Machine-learning estimates for known or invented materials (not calculations).

[ML-r2SCAN with HSE06 band edges] Bi2O3 in P21/c, interstitial S, in the growth that favours it most (remark: further charges may be stable): ΔH_f (E_F = E_VBM + E_g/2) = 2.30 eV
[an ML model of the study of a defect (r2SCAN, against HSE06's band edges)] ZnCu₂SiTe₂Se₂ in C2, Sc replacing Si (Sc(Si)) (remark: further charges may be stable): defect formation enthalpy at mid-gap E_F under the growth conditions most favourable to the defect = 1.16 eV
[ML-r2SCAN with HSE06 band edges] CsYMnSe3 in Cmcm, Mn vacancy, in the growth that favours it most (remark: further charges may be stable): ΔH_f (E_F = E_VBM + E_g/2) = 0.41 eV
[ML-r2SCAN with HSE06 band edges] Ge₄CO₆ in F4̄3m, K replacing O (K(O)), in the growth regime where the defect forms most readily (remark: further charges may be stable): ΔH_f (E_F = E_VBM + E_g/2) = 2.65 eV
[ML-r2SCAN with HSE06 band edges] Zn₃BeCa₂P₄ in C2/m, Ca vacancy (V(Ca)), in the growth regime where the defect forms most readily (remark: further charges may be stable): ΔH_f (E_F = E_VBM + E_g/2) = 0.32 eV
[ML-r2SCAN with HSE06 band edges] calcium pyrotantalate (Ca₂Ta₂O₇) in Imma, Ca vacancy (V(Ca)), in the growth regime where the defect forms most readily (remark: further charges may be stable): ΔH_f (E_F = E_VBM + E_g/2) = 0.65 eV
[an ML model of the study of a defect (r2SCAN, against HSE06's band edges)] GeSiSe₄ in P3₁21, H interstitial defect (Hᵢ) (remark: further charges may be stable): defect formation enthalpy at mid-gap E_F under the growth conditions most favourable to the defect = 1.50 eV
[an ML model of the study of a defect (r2SCAN+rVV10, against HSE06's band edges)] Sr₃SbN in Pm3̄m, H interstitial defect (Hᵢ) (remark: further charges may be stable): defect formation enthalpy at mid-gap E_F under the growth conditions most favourable to the defect = 0.13 eV
[ML-r2SCAN with HSE06 band edges] Sr2CuO2Cl in R-3m, Co on Cu's site, in the growth that favours it most (remark: further charges may be stable): ΔH_f (E_F = E_VBM + E_g/2) = 1.48 eV
[ML-r2SCAN with HSE06 band edges] Cu2HgSiS4 in Pmn21, Tm on Hg's site, in the growth that favours it most (remark: further charges may be stable): ΔH_f (E_F = E_VBM + E_g/2) = 1.15 eV
[ML-r2SCAN with HSE06 band edges] calcium gallate (CaGa₂O₄) in Imma, Ca interstitial (Caᵢ), in the growth regime where the defect forms most readily (remark: further charges may be stable): ΔH_f (E_F = E_VBM + E_g/2) = 2.36 eV
[ML-r2SCAN with HSE06 band edges] holmium(III) oxide (Ho₂O₃) in P3̄m1, Zr replacing Ho (Zr(Ho)), in the growth regime where the defect forms most readily (remark: further charges may be stable): ΔH_f (E_F = E_VBM + E_g/2) = -0.73 eV
[ML-r2SCAN with HSE06 band edges] cuprous aluminate (CuAlO₂) in R3̄m, Cl replacing O (Cl(O)), in the growth regime where the defect forms most readily (remark: further charges may be stable): ΔH_f (E_F = E_VBM + E_g/2) = 4.71 eV
[ML-r2SCAN with HSE06 band edges] AlGaZn₃Se₆ in R3, Li replacing Zn (Li(Zn)), in the growth regime where the defect forms most readily (remark: further charges may be stable): ΔH_f (E_F = E_VBM + E_g/2) = 0.17 eV
[ML-r2SCAN with HSE06 band edges] strontium zinc oxide (SrZnO₂) in I4̄2d, Zn vacancy (V(Zn)), in the growth regime where the defect forms most readily (remark: further charges may be stable): ΔH_f (E_F = E_VBM + E_g/2) = 1.99 eV
[ML-r2SCAN+rVV10 with HSE06 band edges] Ga₂Ca₅Sb₆ in Pbam, O replacing Sb (O(Sb)), in the growth regime where the defect forms most readily (remark: further charges may be stable): ΔH_f (E_F = E_VBM + E_g/2) = 1.93 eV
[an ML model of the study of a defect (r2SCAN+rVV10, against HSE06's band edges)] SnMgAg₂Se₄ in I4̄2m, H interstitial defect (Hᵢ) (remark: further charges may be stable): defect formation enthalpy at mid-gap E_F under the growth conditions most favourable to the defect = 1.28 eV
[ML-r2SCAN+rVV10 with HSE06 band edges] CdK₂Cl₄ in I4/mmm, Cl interstitial (Clᵢ), in the growth regime where the defect forms most readily (remark: further charges may be stable): ΔH_f (E_F = E_VBM + E_g/2) = 0.62 eV
[an ML model of the study of a defect (r2SCAN, against HSE06's band edges)] ZnCu₂GeTeS₃ in Cm, Mg replacing Cu (Mg(Cu)) (remark: further charges may be stable): defect formation enthalpy at mid-gap E_F under the growth conditions most favourable to the defect = 0.86 eV
[ML-r2SCAN with HSE06 band edges] BaSrZn2O2Se2 in P3m1, interstitial Li, in the growth that favours it most (remark: further charges may be stable): ΔH_f (E_F = E_VBM + E_g/2) = 0.35 eV
[ML-r2SCAN with HSE06 band edges] Ac3Sb2Te5 in I-43m, S on Te's site, in the growth that favours it most (remark: further charges may be stable): ΔH_f (E_F = E_VBM + E_g/2) = 0.24 eV
[ML-r2SCAN with HSE06 band edges] Sr3MoO6 in Cmc21, interstitial Sr, in the growth that favours it most (remark: further charges may be stable): ΔH_f (E_F = E_VBM + E_g/2) = 0.90 eV
[an ML model of the study of a defect (r2SCAN, against HSE06's band edges)] NbAlO₃ in P2₁, H interstitial defect (Hᵢ) (remark: further charges may be stable): defect formation enthalpy at mid-gap E_F under the growth conditions most favourable to the defect = 1.70 eV
[ML-r2SCAN with HSE06 band edges] Sb₂NO₃F in C2/c, antisite F on the O sublattice (F(O)), in the growth regime where the defect forms most readily (remark: further charges may be stable): ΔH_f (E_F = E_VBM + E_g/2) = 0.68 eV